Q: What does ML-r²SCAN give for W85B15 glass (at.%) (remark: a learned potential made the glass)?
A: The density ρ is 16.6 g/cc.

Q: What does ML-r²SCAN give for the (101) surface plane of monoclinic Nd2GeO5 (P21/c, No. 14) (from the bulk band edges) (remark: 4f levels left out)?
A: The valence band maximum below the vacuum level is 6.6 eV.

Q: What does ML-r2SCAN+U give for monoclinic Fe6Co4ZnGeO16 (Cm, No. 8)?
A: The estimated band gap is 1.2 eV.

Q: What does ML-RPBE give for the (112) surface plane of tetragonal PbCu6Hf (P4/mmm, No. 123)?
A: The DFT-RPBE adsorption energy E_ads of H is -0.4 eV.

Q: What does ML-r²SCAN give for MgMn2GeSi (I4mm)?
A: The modulus of rigidity is 43 GPa.

Q: What does ML-r2SCAN+rVV10 with HSE06 band edges give for Cu (001) on top of LiTaO3 (10−10)?
A: The n-type barrier height is 1.3 eV.

Task: estimate the ML-r²SCAN result for trigonal CsVO5Se (P3m1, No. 156).
Answer: hole effective mass m_h* 5 m0

Q: What does ML-r²SCAN give for orthorhombic ZnBaSiO4 (Pna21, No. 33)?
A: The hole effective mass m_h* is 6 m0.

Q: What does ML-r²SCAN give for tetragonal Mn2Pd2Ba (I4/mmm, No. 139)?
A: The ħω_p is 2.7 eV.

Task: estimate the ML-r2SCAN with HSE06 band edges result for a RhBi/InP (001) stack (remark: this method failed a lab check).
Answer: n-type barrier height 0.4 eV

Q: What does ML-r2SCAN+rVV10 with HSE06 band edges give for R-3m NaInS2(10-14) on Pm-3m Mg3NF3(100), fit 2?
A: The E_v(NaInS2) - E_v(Mg3NF3) is 0.5 eV.

Task: estimate the ML-r2SCAN+rVV10 result for the (01-12) surface plane of rhombohedral Sn4Ge4Te7O (R-3, No. 148) (from the bulk band edges).
Answer: valence band maximum below the vacuum level 4.5 eV

Q: What does ML-r2SCAN+rVV10 give for Cu3Au (111) on top of corundum-structured Ga2O3 (11−20) (remark: this method failed a lab check)?
A: The separation work is 1.1 J m-2.

Task: estimate the ML-r²SCAN result for K2Zn2In2GeB (P3m1).
Answer: incompressibility 33 GPa

Task: estimate the ML-r²SCAN result for monoclinic Bi2TeO5 (P21/c, No. 14).
Answer: hole effective mass m_h* 2.6 m0

Task: estimate the ML-r²SCAN result for amorphous Hf96Ta4 oxide (remark: a learned potential made the glass).
Answer: static relative permittivity 19

Task: estimate the ML-r²SCAN result for amorphous Fe36Nb34Co30 (remark: a learned potential made the glass).
Answer: formation energy per atom 0.1 eV/atom

Q: What does ML-r²SCAN give for tetragonal HfY3SrN5 (P4/nmm, No. 129)?
A: The estimated band gap is 0.4 eV.

Task: estimate the ML-r²SCAN result for cubic Rh4MgLa (F-43m, No. 216).
Answer: estimated band gap 0.0 eV

Task: estimate the ML-r²SCAN result for tetragonal Pd6MnAs (P4/mmm, No. 123).
Answer: ħω_p 3.8 eV

Task: estimate the ML-r²SCAN result for BaTi5N6 (P4/nmm).
Answer: modulus of rigidity 86 GPa

Q: What does ML-r2SCAN+rVV10 give for amorphous Hf38Al36Si15Ti11 oxide (remark: a learned potential made the glass)?
A: The Young's modulus (Y) is 132 GPa.

Task: estimate the ML-r2SCAN+U result for monoclinic KCoPO4·H2O (Pc, No. 7).
Answer: CBM effective mass 35 m0

Task: estimate the ML-r2SCAN+rVV10 result for the (105) surface plane of tetragonal Mn2Zn4Ba2As2S5 (I-4m2, No. 119).
Answer: specific surface energy 0.8 J m-2